# Output of a DFT surrogate (not first-principles results)

At the ML-r²SCAN+rVV10 level, Cd₂Al₂BeSc₆Te₁₅ (Cmc2₁) shows an estimated band gap of 0.91 eV. According to ML-r²SCAN on a learned potential's paths, sodium vacancy hopping in Mg-Sc-Na compound MgSc₃Na₄ (Pmmm) (path: the easiest) has an Em of 0.23 eV. At the ML-DFT-PBEsol level, Ni₈Ge (nickel germanide) (I4/mmm) shows a bulk resistivity at room temperature of 4.9 micro-ohm cm. At the ML-DFT-r2SCAN level, Hf₂Si on top of ZnS (110) shows an interfacial energy of 0.35 J m-2. According to ML-DFT-r2SCAN, the Hf-Nb-Sn compound Hf₂NbSn (P4/mmm) has a shear modulus of elasticity of 58 GPa. At the ML-RPBE level, a (100)-oriented surface of Ni-Zr compound Ni₃Zr (P4/mmm) shows an adsorption energy of atomic carbon at the GGA-RPBE level of 1.70 eV. According to ML-r²SCAN+rVV10 with HSE06 band edges, P-3m1 La₂O₃ (0001) on top of P-4m2 InGaAs₂ (100) [zincblende (110)] has a valence band offset Ev(La₂O₃) − Ev(InGaAs₂) of -2.65 eV. According to ML-r²SCAN+rVV10 with HSE06 band edges, R-3m BaNiF₆ (10-10) on top of R-3m NaInS₂ (10-11) has a valence band offset Ev(BaNiF₆) − Ev(NaInS₂) of -3.25 eV. According to ML-DFT-r2SCAN, CuSi₆Ir₇Pt₁₂Pb₄ (P3m1) has a shear modulus of elasticity of 58 GPa. According to ML-r²SCAN+rVV10, Fr₂CsTlBr₆ (francium cesium thallium bromide) (Fm-3m) has a mh of 2.07 m_0. According to ML-r²SCAN+U, ScAlCr2Mo2O12 (Cc) has a mh of 8.8 m_0. According to ML-r²SCAN, quasi-harmonic to first order, Sr2NbN3 (Cmc21) has an αV/3 at 300 K (r2SCAN) of 7.2 10⁻⁶/K. At the ML-DFT-HSE06 level, a substitutional iron impurity at the copper site (Fe_Cu) in Cu₂WO₄ (copper tungsten oxide) (P-1) (remark: further charges may be stable) shows a charge-state transition level (+/0) referenced to the VBM of 1.54 eV. According to ML-r²SCAN+rVV10, R-3m Bi₂Te₂Se (0001) with a Fm-3m SrTe (100) overlayer (remark: this method failed a lab check) has a work of interfacial separation of 0.32 J m-2. According to ML-DFT-r2SCAN, a neutral vacancy on the oxygen sublattice (V_O) in ZrSc₃C₃O (Pm-3m) (O-rich regime) has an E_form of 6.92 eV. According to ML-DFT-r2SCAN, Al₂BeMgGe₂N₆ (Pc) has a shear modulus of elasticity of 120 GPa. According to ML-DFT-r2SCAN, LaGaN2 (P3121) has an estimated band gap of 2.84 eV. According to ML-HSE06 + SOC, the interface of In₀.₃₁₂₅Ga₀.₆₈₇₅As₀.₈₁₂₅Sb₀.₁₈₇₅ with In₀.₅₆₂₅Al₀.₃₁₂₅Ga₀.₁₂₅As grown on InP(001) (remark: this method failed a lab check) has a conduction band offset Ec(In₀.₅₆₂₅Al₀.₃₁₂₅Ga₀.₁₂₅As) − Ec(In₀.₃₁₂₅Ga₀.₆₈₇₅As₀.₈₁₂₅Sb₀.₁₈₇₅) of 0.18 eV. According to ML-DFT-r2SCAN, a dilute Sn impurity in Al (P6₃/mmc) has an enthalpy of solution from the pure element of 1.09 eV. According to ML-DFT-r2SCAN, LiAsO₂ (Cc) has a conduction-band effective mass of 1.08 m_0. At the ML-DFT-r2SCAN level, a (111)-oriented surface of ZnCsBP₂O₈ (P-1) shows an E_vac − E_VBM of 6.57 eV. At the ML-DFT-r2SCAN level, Sr₂ZrO₄ (strontium zirconium oxide) (Pbca) shows a conduction-band effective mass of 0.77 m_0. According to ML-DFT-r2SCAN, the (110) surface of Y5Co4Pd6Al4Sb (I-4) has an E_vac − EF of 3.47 eV. According to ML-DFT-HSE06, WIr₂Li₄BaO₁₀ (P-1) has an ε_inf of 5.95.